crystal & space group & method & result \\
\hline
I4/mmm tungsten disilicide (001) covered by F-43m gallium phosphide (110) & - & ML-r2SCAN+rVV10 & shortest distance across 2.3 Å \\
CuPtAsS2 & Cmc21 & ML-DFT (r2SCAN) & transverse sound speed 2.6 km/s \\
Na$_3$YSe$_3$ (sodium yttrium selenide) & R-3 & ML-DFT (r2SCAN) & electron mass (in the ab plane) 1.2 m_e \\
Ra$_3$Y$_4$O$_9$ (radium yttrium oxide) & R32 & ML-DFT (r2SCAN) & gap slope with pressure 31 meV/GPa \\
Hf$_4$CN$_3$ & Pm-3m & ML-DFT (r2SCAN) & vibrational free energy (1000 K) -246 meV/atom \\
Li$_6$MnNb$_{12}$O$_{24}$ (lithium manganese niobium oxide) & P2$_1$ & ML-DFT (r2SCAN) & vibrational free energy (50 K) 69 meV/atom \\
F-43m zinc telluride (111)A covered by I-42m Ag$_2$BaGeS$_4$(100) & - & ML-r2SCAN+rVV10 & interface dipole 0.0 eV \\
Zn3MgFe2O9 & P63/mmc & ML-r2SCAN+U & minimum lattice thermal conductivity 1.7 W/(m K) \\
intermetallic TaIr$_2$Zn & P4/mmm & ML-DFT (r2SCAN) & elastic constant (C13) 210 GPa \\
Pm-3m RbHgF$_3$(100) covered by Cmcm magnesium dititanate (110) & - & ML-r2SCAN+rVV10 & interface dipole 0.8 eV \\
intermetallic Sc$_3$Al$_4$In$_3$ & R3 & ML-DFT (r2SCAN) & rms Fermi velocity 4.6 ×10⁵ m/s \\
Zn$_2$SiTe$_4$ & P-42m & ML-r2SCAN+rVV10 & vibrational free energy (200 K) -6 meV/atom \\